monoclinic Li5Au6Al (space group Cm) / ML-r2SCAN meta-GGA / resistivity times mean free path along best axis: 12 ×10⁻¹⁶ Ω m²
orthorhombic GaSiAsO5 (space group Cmcm), at 300 K / ML-r2SCAN meta-GGA / median speed (heat carriers): 3.4 km/s
trigonal ZnRuSbO6 (space group P-31c) / ML-r2SCAN+U / hole mass (along c): 3 m_e
orthorhombic Ca2AuMn3 (space group Pmm2) / ML-r2SCAN meta-GGA / mean interband ε2 from 800 to 2500 nm: 27